Approximate values: calculated results with some random noise added.

Within the approximate PBE0 approximation, the transition level (+2/+4) above E_v for a pair made of a substitutional Ca impurity at the Zr site and a substitutional C impurity at the O site in monoclinic ZrO2 (P21/c) (remark: the host may rearrange around C_O–Ca_Zr(+2)) takes the value about 3.00 eV.
Using approximate hybrid DFT (HSE06), we find that the migration energy (E_m) for three-dimensional transport for Al_i migration in ordered zinc-blende SiGe (F-43m, q = +1) (remark: At the highest saddle the closed shell isn't the lowest electronic state; If the spin changes on the way, to 2 unpaired electrons, the barrier in r2SCAN could be as low as 1.22 eV) is about 1.19 eV.
Applied to vacancy-assisted diffusion of substitutional Y on In sites in bixbyite In2O3 (Ia-3, q = -3), approximate hybrid DFT (HSE06) gives the highest transition-state energy among solute hops as about 1.84 eV.
Entry for Fe_Ga or Fe_In at the In0.25Ga0.75As/GaAs(001) interface (incorporated dose: 1.56x10^14 at/cm2): approximate hybrid DFT (HSE06) E_seg (relative to bulk GaAs) = about -0.1 eV.
Modelling Mg_i migration in indium phosphide InP (q = +2) with approximate DFT (r2SCAN), one finds that the migration energy (E_m) for three-dimensional transport is 1.1 eV.
Approximate hybrid DFT (HSE06) predicts the binding energy (> 0 is attractive) for Fermi energy at mid-gap for In on Si's site next to interstitial O in diamond cubic Si (Fd-3m) to be about -0.20 eV.
System: Os on GaN(000-1) (remark: this method failed its lab check); functional: approximate r2SCAN with HSE06 band edges; Schottky barrier height for holes: 1.73 eV.
Checked the approximate r2SCAN+rVV10 work of separation for P-3m1 Co2AlSi2(11-20) on Pbam PbZrO3(100) (remark: this method failed a lab check: work of separation) and got 0.90 J/m^2.
Modelling tin replacing silicon at site 3 (surrounded by 4 Ti and 2 Si) in atomic plane 1 of sample 7 of an amorphous Ti0.50Si0.50 contact on silicon with approximate r2SCAN (VASP, unrelaxed, k points: 4, spin orbit: False), one finds that the ΔΦ_Bn is about 0.0 eV.
